Surrogate-model predictions

crystal & theory & remark & work of separation [J m-2] \\
\hline
B2 YAg(111)/loellingite FeAs2(010) interface & ML-estimated r2SCAN+rVV10 & this method failed a lab check: work of separation & 3 \\
orthorhombic Cr3C2(100)/cubic ScAl3(100) interface & ML-estimated r2SCAN+rVV10 & - & 4 \\
cubic TaN(100)/D03 LaMg3(111) interface & ML-estimated r2SCAN+rVV10 & - & 2.1 \\
bcc Li(110)/tetragonal TiAl3(112) interface & ML-estimated r2SCAN+rVV10 & - & 1.6 \\
Zr(0001) on Ta2Si(112) (CuAl2 structure) & ML-estimated r2SCAN+rVV10 & this method has passed no lab check, and failed one on pairs that react & 4.2 \\
hexagonal TaSi2(10-11)/trigonal HfTe2(0001) interface & ML-estimated r2SCAN+rVV10 & - & 0.7 \\
rhombohedral Sr2NI(10-14)/cubic KHgF3(110) interface & ML-estimated r2SCAN+rVV10 & - & 1.4 \\
cubic ScSb(100)/CsCl-type SmRh(111) interface & ML-estimated r2SCAN+rVV10 & - & 2.1 \\
Fm-3m GdSb(100) on Pa-3 PdSb2(100) & ML-estimated r2SCAN+rVV10 & - & 1.4 \\
cubic LaMg(110)/cubic CoSi(100) interface & ML-estimated r2SCAN+rVV10 & - & 2.8 \\
hexagonal GaN(0001)B/rhombohedral Bi2Se3(0001) interface & ML-estimated r2SCAN+rVV10 & - & 0.6 \\
TiAl(101) on MgO(110) (rock salt structure) & ML-estimated r2SCAN+rVV10 & this method failed a lab check: a work of adhesion's change between two substrates & 1.9 \\
Pmmn CuTe(001) on P63/mmc Ti(0001) & ML-estimated r2SCAN+rVV10 & - & 2.1 \\
C15 ZrW2(111)/orthorhombic GdAlO3(110) interface & ML-estimated r2SCAN+rVV10 & this method failed a lab check: work of separation & 2.5 \\
Pm-3n V3Ge(111) on Fd-3m Si(111) & ML-estimated r2SCAN+rVV10 & this method failed a lab check: work of separation & 4.3 \\
orthorhombic PtF4(100)/trigonal MgI2(0001) interface & ML-estimated r2SCAN+rVV10 & - & 0.3 \\